Properties predicted by machine learning (not calculations).

silver containing dissolved manganese at 750 kelvin by ML-r²SCAN -> grain boundary segregation free energy 0.0 eV
monoclinic Y2MgPtO6 (P2_1/c, monoclinic) by ML-r²SCAN+rVV10, averaged at 300 K -> average hole effective mass 2.3 m0
tetragonal VBeRu4CuZn (P4/mmm, tetragonal) by ML-r²SCAN -> modulus of rigidity 91 GPa
non-crystalline lanthanum silicon hafnium oxynitride (La0.72Si0.17Hf0.11O0.98N0.44) by ML-r²SCAN+rVV10 (remark: a learned potential made the glass) -> Young's modulus E 84 GPa
Ag2Na2TeS3 (C2), Na on Ag's site by ML-HSE06 (remark: further charges may be stable) -> (+/0) defect level above the top of the valence band 0.2 eV
monoclinic Pr3Si3S8I5 (C2/m, monoclinic) by ML-r²SCAN -> low-frequency dielectric constant 9
tetragonal BeNd4Se5 (I4/mmm, tetragonal) by ML-r²SCAN+rVV10 -> K_0 76 GPa
Os(0001)–rutile-structured TiO2(100) interface by ML-r²SCAN+rVV10 with HSE06 band edges -> electron injection barrier 0.6 eV
triclinic MnTl6In3Pb3Cl17 (P-1, triclinic) by ML-HSE06 -> predicted energy band gap 2.9 eV
MnTa/amorphous Al2O3, interfacial oxygen 7 nm⁻² by ML-r²SCAN (remark: a learned potential made the glass) -> W_sep (unrelaxed) 2.1 J/m²
tetragonal zinc orthotitanate (P4_322, tetragonal), N_O by ML-HSE06 (remark: further charges may be stable) -> (0/-) defect level above the top of the valence band 1.5 eV
tetragonal Dy3LuAg4Se8 (P4/mbm, tetragonal) by ML-r²SCAN+rVV10 -> CBM effective mass 0.4 m0
non-crystalline Se0.64Ba0.36 by ML-r²SCAN+rVV10 (remark: a learned potential made the glass) -> E_form -1.4 eV atom⁻¹
trigonal Al8Ga6Cu17Pd7 (P3, trigonal), neutral V_Cu, copper-rich environment by ML-r²SCAN -> defect formation energy 0.2 eV
ZrZn on ZnO(000-1) by ML-r²SCAN with HSE06 band edges (remark: this method failed a lab check) -> electron injection barrier 0.0 eV
Mg(0001)–YF3(010) interface by ML-r²SCAN+rVV10 with HSE06 band edges -> electron injection barrier 2.7 eV
SrCaO2 (I41/amd), N on O's site by ML-HSE06 (remark: further charges may be stable) -> (0/-) defect level above the top of the valence band 2.6 eV
MgTiO3(10-14) [R-3]/As2Te3(100) [C2/m] heterojunction by ML-r²SCAN+rVV10 with HSE06 band edges -> valence band offset of the film with respect to the substrate -3.2 eV
monoclinic Hf2TiO6 (Cc, monoclinic) by ML-r²SCAN -> high-frequency dielectric constant 5.1
MgAg(100) [Pm-3m] deposited on SiO2(10-10) [P3_221] by ML-r²SCAN+rVV10 (remark: this method failed a lab check) -> interfacial work of separation 2.6 J/m²
amorphous C50H50 at 1.783 g/cm³ by ML-r²SCAN+rVV10 (remark: a learned potential made the glass) -> Young's modulus E 107 GPa
monoclinic ZnMo2O7 (P2_1, monoclinic), Ni_Zn by an ML model of the study of a defect (r²SCAN, against HSE06's band edges) (remark: further charges may be stable) -> formation energy of the defect with the Fermi level at mid-gap, under growth conditions that favour it 0.2 eV
BaCu2(AsO4)2 (P21/c), (11-1) surface, from the bulk band edges by ML-HSE06 -> valence band maximum below the vacuum level 7.9 eV
Ti2MnCoSb2 (I-42d), (110) surface by ML-r²SCAN -> valence band maximum below the vacuum level 4.3 eV